formula, space group, functional, remark, result
amorphous Si19Ga24Sn24Se33, -, ML-r²SCAN+rVV10, a learned potential made the glass, E 48.7 GPa
SnCs4Ge8(001) surface, #1, an ML model of the study of adsorption in HSE06 (starting from r²SCAN's structures), -, HSE06 adsorption energy of S -0.48 eV
Ta3AgO8, #43, ML-r2SCAN meta-GGA, -, mh 5.8 m0
antimony (0001) in contact with Sr-terminated strontium hafnate (010), -, ML-r²SCAN+rVV10 with HSE06 band edges, -, n-type barrier height 3.81 eV
V4P2N3, #194, ML-r2SCAN meta-GGA, -, modulus of rigidity 157 GPa
P3121 GeO2(01-11) on R3m InSe(0001), -, ML-r²SCAN+rVV10, this method failed a lab check, interface separation energy 0.34 J m⁻²
amorphous Ge54Se26Te20, -, ML-r2SCAN meta-GGA, a learned potential made the glass, total dielectric constant (electronic + ionic) 25.9
non-crystalline Nb0.42Zr0.39Hf0.19OxNy (N/(N+O) = 0.05), -, ML-r²SCAN+rVV10, a learned potential made the glass, E 116 GPa
"Sr0.5Ca0.5Hf0.75Sn0.25O3/calcium hafnate heterostructure, coherently strained to (001)-oriented Ba0.5Pb0.5HfO3", -, an ML model of a dielectric-dependent hybrid + SOC, this method failed a lab check, VBO (Sr0.5Ca0.5Hf0.75Sn0.25O3 relative to CaHfO3) -0.15 eV
BeMg3Te4, #215, ML-r2SCAN meta-GGA, without LO-TO splitting, top zone-centre optical mode 369 cm-1
AlGa2BiS6, #15, ML-HSE06 hybrid DFT, -, estimated Eg 2.55 eV
Al2C, R-3m, ML-r2SCAN meta-GGA, -, r2SCAN plasma frequency 4.26 eV
InCd2AgS4, #121, ML-r²SCAN+rVV10, -, "κL (avg., isotopically pure, 300 K, r2SCAN-BTE) 1.91 W/m·K"
orthorhombic chromium monoboride (010) with an orthorhombic nickel diantimonide (101) overlayer, -, ML-r²SCAN+rVV10, this method failed a lab check, interface separation energy 2.96 J m⁻²
GaAl2P3, #147, ML-r2SCAN meta-GGA, -, compression modulus 84 GPa
amorphous Ti48Nb24Ge22Si6 oxide, -, ML-r2SCAN meta-GGA, a learned potential made the glass, total dielectric constant (electronic + ionic) 17.7